Approximate values from a learned model for materials that may not exist (not first-principles results):

Crystal & Space group & Method & mh* [m_e] \\
\hline
triclinic Mo₄AgK₇O₁₄F₅ & P1̄ & ML-r2SCAN & 21.4 \\